a-Ca60W23Si17 | ML-r2SCAN (remark: a learned potential made the glass; the modulus is about 15% above a fully relaxed glass's) | Young's modulus: 32.2 GPa
melt-quenched amorphous 86.4CaO–13.6In2O3 (mol%) | ML-r2SCAN+rVV10 (remark: a learned potential made the glass) | Young's modulus: 76 GPa
melt-quenched amorphous P60H19Si21 (2.141 g/cc) | ML-r2SCAN+rVV10 (remark: a learned potential made the glass) | Young's modulus: 59 GPa
melt-quenched amorphous Ge29Ga3Se68 | ML-r2SCAN+rVV10 (remark: a learned potential made the glass) | Young's modulus: 15.5 GPa
melt-quenched amorphous Si0.67Zr0.33O1.607N0.262 | ML-r2SCAN+rVV10 (remark: a learned potential made the glass) | Young's modulus: 94 GPa
melt-quenched amorphous 60.2ZrO2–13.6Ta2O5–17HfO2–9.1SrO (mol%) | ML-r2SCAN+rVV10 (remark: a learned potential made the glass) | Young's modulus: 120 GPa
melt-quenched amorphous Sb13In5Te82 | ML-r2SCAN+rVV10 (remark: a learned potential made the glass) | Young's modulus: 20.6 GPa
melt-quenched amorphous 85.2Y2O3–14.8SiO2 (mol%) | ML-r2SCAN+rVV10 (remark: a learned potential made the glass) | Young's modulus: 110 GPa
a-Co75Hf25 | ML-r2SCAN (remark: a learned potential made the glass; the modulus is about 15% above a fully relaxed glass's) | Young's modulus: 142 GPa
a-Ti53Cu19Ir15B13 | ML-r2SCAN (remark: a learned potential made the glass; the modulus is about 15% above a fully relaxed glass's) | Young's modulus: 123 GPa
melt-quenched amorphous 65ZrO2–22SrO–13SiO2 (mol%) | ML-r2SCAN+rVV10 (remark: a learned potential made the glass) | Young's modulus: 102 GPa
amorphous Co65Ba26Si9 oxide | ML-r2SCAN+rVV10 (remark: a learned potential made the glass) | Young's modulus: 58 GPa